{"compound": "Ba₂ZnPN", "space_group": "Pm", "method": "ML-r2SCAN+rVV10", "density [g/cm³]": 5.1}